Machine-learning estimates, not calculations

compound & functional & remark & interfacial work of separation [J m⁻²] \\
\hline
F-43m BAs(111)A on Fd-3m ZnFe2O4(111) & ML-estimated r²SCAN+rVV10 & - & 1.63 \\
Bi$_3$Se$_4$(0001) on Pd(110) & ML-estimated r²SCAN+rVV10 & - & 2.25 \\
LaB$_6$(111) on CsCuO(010) & ML-estimated r²SCAN+rVV10 & this method failed a lab check: work of separation & 0.98 \\
Zr$_3$AlN(001) on AgAlS$_2$(101) & ML-estimated r²SCAN+rVV10 & this method failed a lab check: work of separation & 2.17 \\
Lu(10$\bar{1}$0) on MgB$_4$(100) & ML-estimated r²SCAN+rVV10 & this method failed a lab check: work of separation & 2.76 \\
Co$_2$MnSi(211) on Cr$_2$AlC(0001) & ML-estimated r²SCAN+rVV10 & - & 4.96 \\
P4/nmm HfSiS(001) on C2/c SrSiO3(11-1) & ML-estimated r²SCAN+rVV10 & this method failed a lab check: work of separation & 0.76 \\
Pt(001)–Si-ended Mo$_5$Si$_3$(110) interface & ML-estimated r²SCAN+rVV10 & this method has passed no lab check, and failed one on pairs that react & 4.42 \\